Estimates from a network trained on simulations for possibly hypothetical materials (not first-principles results)

[an ML model of a learned potential] amorphous Ge9Si56Te14S21 (at.%): density (d) = 3.3 g/cc
[an ML model of a learned potential] amorphous (SiO2)0.639(Y2O3)0.313(La2O3)0.048: density (d) = 4.1 g/cc
[an ML model of a learned potential] amorphous Si13As3Te76S8 (at.%): density (d) = 5.0 g/cc
[an ML model of a learned potential] amorphous (TiO2)0.37(SrO)0.32(SiO2)0.31: density (d) = 3.7 g/cc
[an ML model of a learned potential] amorphous Si87V13 oxynitride with 22% N: density (d) = 2.6 g/cc
[an ML model of a learned potential] amorphous S32Ge18Te50: density (d) = 4.4 g/cc
[an ML model of a learned potential] amorphous Ga4Ge64Te16S16 (at.%): density (d) = 4.7 g/cc
[an ML model of a learned potential] amorphous As70S30 (at.%): density (d) = 3.8 g/cc
[an ML model of a learned potential] amorphous Ge29Si55Sb16 (at.%): density (d) = 4.4 g/cc
[an ML model of a learned potential] amorphous Ge0.91Al0.09O1.446N0.339: density (d) = 3.5 g/cc
[an ML model of a learned potential] amorphous (Al2O3)0.52(Sc2O3)0.48: density (d) = 3.4 g/cc
[an ML model of a learned potential] amorphous Mg53As47 oxynitride with 26% N: density (d) = 3.7 g/cc
[an ML model of a learned potential] amorphous Si0.53Mg0.47O1.375N0.103: density (d) = 2.6 g/cc
[an ML model of a learned potential] amorphous Sn19Ga12Sb23Se24S22 (at.%): density (d) = 5.0 g/cc
[an ML model of a learned potential] amorphous (Al2O3)0.449(SrO)0.551: density (d) = 3.5 g/cc
[an ML model of a learned potential] amorphous (Al2O3)0.351(SiO2)0.595(TiO2)0.054: density (d) = 2.5 g/cc
[an ML model of a learned potential] amorphous Si74Mg17Y9 oxide: density (d) = 2.6 g/cc
[an ML model of a learned potential] amorphous Ga11Ge19As37Te33 (at.%): density (d) = 5.1 g/cc
[an ML model of a learned potential] amorphous (La2O3)0.375(Sc2O3)0.292(SiO2)0.333: density (d) = 4.9 g/cc
[an ML model of a learned potential] amorphous Ge51Si49 (at.%): density (d) = 4.3 g/cc
[an ML model of a learned potential] amorphous Ti50Si50 oxynitride with 28% N: density (d) = 3.3 g/cc
[an ML model of a learned potential] amorphous (SiO2)0.86(Al2O3)0.075(TiO2)0.065: density (d) = 2.2 g/cc
[an ML model of a learned potential] amorphous Ga7Si15Se32S46 (at.%): density (d) = 2.7 g/cc
[an ML model of a learned potential] amorphous Si0.8La0.2O1.335N0.377: density (d) = 3.4 g/cc
[an ML model of a learned potential] amorphous (SiO2)0.87(Ta2O5)0.107(Y2O3)0.023: density (d) = 3.2 g/cc
[an ML model of a learned potential] amorphous Si17Sb29Se10S44 (at.%): density (d) = 3.4 g/cc
[an ML model of a learned potential] amorphous Ta0.39Si0.32Y0.19Sc0.1O1.295N0.504: density (d) = 5.7 g/cc
[an ML model of a learned potential] amorphous Ge26Se74 (at.%): density (d) = 3.9 g/cc
[an ML model of a learned potential] amorphous Ge29Si11S31Te29: density (d) = 3.8 g/cc
[an ML model of a learned potential] amorphous Si0.55Ti0.41Y0.04O1.273N0.471: density (d) = 3.3 g/cc
[an ML model of a learned potential] amorphous Ge33Si17Sb12Se38 (at.%): density (d) = 4.3 g/cc
[an ML model of a learned potential] amorphous As83Al15Ta2 oxide: density (d) = 3.5 g/cc